Rough figures, taken from calculations and perturbed at random

[approximate HSE] zinc blende TeZn, chlorine replacing tellurium complexed with a hydrogen interstitial defect (remark: the host may rearrange around Cl_Te(-1)): binding energy of the complex (positive means attraction) for Fermi energy at the conduction band edge = 0.27 eV
[approximate HSE] wurtzite GaN, boron replacing gallium complexed with a missing gallium atom (remark: B_Ga–v_Ga can rearrange into a lower defect): (0/−) level's depth below the conduction band minimum = 1.87 eV
[approximate HSE] beta-Ga₂O₃ (space group C2/m), silicon replacing gallium complexed with a missing oxygen atom: binding energy of the complex (positive means attraction) for Fermi energy at the conduction band edge = -0.87 eV
[approximate HSE] zinc-blende SiGe (space group F-43m), P on Ge's site next to interstitial O, an ordered alloy: binding energy of the complex (positive means attraction) for P(Ge)⁺ + Oᵢ⁰ -> (P(Ge)-Oᵢ)⁺ = 0.41 eV
[approximate HSE] alpha-Al₂O₃, carbon replacing oxygen complexed with a hydrogen interstitial defect (remark: C_O–H_i(+5) may not be converged; the host may rearrange around C_O–H_i(+5); C_O(+4) may not be converged): binding energy of the complex (positive means attraction) for C(O)⁴⁺ + Hᵢ⁺ -> (C(O)-Hᵢ)⁵⁺ = -1.61 eV
[approximate HSE] m-HfO₂, nitrogen replacing oxygen complexed with a copper interstitial defect (remark: the host may rearrange around N_O–Cu_i(-2)): binding energy of the complex (positive means attraction) for Fermi energy at the conduction band edge = 0.51 eV
[approximate HSE] cubic BN, beryllium replacing boron complexed with oxygen replacing nitrogen: binding energy of the complex (positive means attraction) for neutral defects = 6.7 eV
[approximate HSE] hafnon (HfO₄Si), nitrogen replacing oxygen complexed with a hydrogen interstitial defect: binding energy of the complex (positive means attraction) for Fermi energy at mid-gap = 1.9 eV
[approximate HSE] bixbyite In2O3 (space group Ia-3), Al on In's site next to C on O's site (remark: Al_In–C_O(+6) may not be converged; C_O(+6) may not be converged): binding energy of the complex (positive means attraction) for Al(In)⁰ + C(O)⁶⁺ -> (Al(In)-C(O))⁶⁺ = 1.49 eV
[approximate r²SCAN] hcp Ru, ruthenium-vacancy-assisted migration of ruthenium-site aluminum: E_m (3D) = 2.14 eV
[approximate HSE] HfO₄Zr (space group Pc), magnesium replacing hafnium complexed with tungsten replacing hafnium, ordered alloy phase (remark: the host may rearrange around Mg_Hf–W_Hf(+3); the host may rearrange around Mg_Hf(+1); a lower state of Mg_Hf(+1) may be missing): binding energy of the complex (positive means attraction) for Fermi level at the host's own trapped hole's level = -0.02 eV
[approximate HSE] monoclinic ZrO2 (space group P21/c), N on O's site next to Nb on Zr's site (remark: N_O–Nb_Zr(+5) may not be converged): (5+/3+) level relative to the valence band maximum = 1.29 eV
[approximate HSE] alpha-quartz O₂Si (space group P3₂21), boron replacing silicon complexed with nitrogen replacing oxygen: (−/2−) level relative to the valence band maximum = 6.05 eV
[approximate HSE] diamond cubic Si (space group Fd3̄m), zinc at a substitutional site complexed with a chromium interstitial defect: (0/−) level relative to the valence band maximum = 0.93 eV
[approximate HSE] cubic CaF₂, yttrium replacing calcium complexed with a fluorine self-interstitial (remark: the host may rearrange around Y_Ca–F_i(-1); the host may rearrange around Y_Ca–F_i(-2)): (−/2−) level relative to the valence band maximum = 9.08 eV
[approximate HSE] 4H-SiC (space group P63mc), Sc on Si's site next to a vacancy of C: binding energy of the complex (positive means attraction) for neutral defects = 3.56 eV